Surrogate-model predictions

Task: estimate the ML-predicted HSE result for a vacant Ga site next to Li substituting for Ga in wurtzite GaN in P6_3mc.
Answer: binding energy (positive = bound) for (Li_Ga–Va_Ga)^4- from Li_Ga^2- + Va_Ga^2- -1.28 eV

Q: What does ML-HSE give for Zn substituting for Si next to Br substituting for N in beta-Si3N4?
A: The binding energy (positive = bound) for (Br_N–Zn_Si)^+ from Br_N^2+ + Zn_Si^- is 2.32 eV.

Task: estimate the estimated HSE result for Nb substituting for Zr next to C substituting for Zr in monoclinic ZrO2 in P2_1/c.
Answer: binding energy (positive = bound) for (C_Zr–Nb_Zr)^2+ from C_Zr^+ + Nb_Zr^+ 0.3 eV

Task: estimate the surrogate HSE result for Pd on Si's site next to interstitial Ni in diamond cubic Si in Fd-3m.
Answer: binding energy (positive = bound) for (Pd_Si–Ni_i)^+ from Pd_Si^+ + Ni_i^0 0.41 eV

Q: What does ML-HSE give for interstitial vanadium next to interstitial H in zinc-blende InP?
A: The binding energy (positive = bound) for (H_i–vanadium_i)^2+ from H_i^+ + vanadium_i^+ is 0.58 eV.

Task: estimate the ML-predicted HSE result for Zn substituting for Al next to Ag substituting for Al in alpha-Al2O3 in R-3c.
Answer: binding energy (positive = bound) for (Ag_Al–Zn_Al)^- from Ag_Al^0 + Zn_Al^- 0.37 eV

Q: What does ML-estimated HSE give for Sc on Hf's site next to W on Hf's site in HfO2 in Pca21?
A: The binding energy (positive = bound) for (Sc_Hf–W_Hf)^4- from Sc_Hf^- + W_Hf^3- is -0.29 eV.

Q: What does estimated HSE give for interstitial Cr next to Al substituting for Ca in CaF2 in Fm-3m?
A: The binding energy (positive = bound) for (Al_Ca–Cr_i)^- from Al_Ca^- + Cr_i^0 is 1.43 eV.

Q: What does estimated HSE give for Re substituting for W next to F substituting for Se in 2H-WSe2?
A: The binding energy (positive = bound) for (F_Se–Re_W)^2+ from F_Se^+ + Re_W^+ is -0.5 eV.

Q: What does ML-HSE give for interstitial Si next to Fe substituting for Si in low quartz (SiO2)?
A: The binding energy (positive = bound) for (Fe_Si–Si_i)^2+ from Fe_Si^0 + Si_i^2+ is 1.66 eV.

Q: What does estimated HSE give for C on Ga's site next to Re on Ga's site in zinc-blende GaAs in F-43m?
A: The binding energy (positive = bound) for (C_Ga–Re_Ga)^2+ from C_Ga^+ + Re_Ga^+ is -0.07 eV.

Task: estimate the ML-HSE result for interstitial Li next to interstitial O in wurtzite AlN in P63mc.
Answer: binding energy (positive = bound) for (Li_i–O_i)^- from Li_i^+ + O_i^2- 1.7 eV

Q: What does estimated HSE give for F substituting for C next to Cl substituting for C in 4H-SiC in P6_3mc?
A: The binding energy (positive = bound) for (Cl_C–F_C)^0 from Cl_C^- + F_C^+ is 1.86 eV.

Q: What does ML-estimated HSE give for Fe substituting for Zr next to Be substituting for Si in zircon-type ZrSiO4?
A: The binding energy (positive = bound) for (Be_Si–Fe_Zr)^2+ from Be_Si^+ + Fe_Zr^+ is 0.4 eV.

Q: What does ML-estimated HSE give for interstitial Cu next to Ag substituting for Ga in β-Ga2O3 in C2/m?
A: The binding energy (positive = bound) for Fermi energy at mid-gap is 2.07 eV.

Task: estimate the ML-predicted HSE result for S on N's site next to Sc on Si's site in Si2N2O in Cmc21.
Answer: binding energy (positive = bound) for (S_N–Sc_Si)^2- from S_N^- + Sc_Si^- -0.24 eV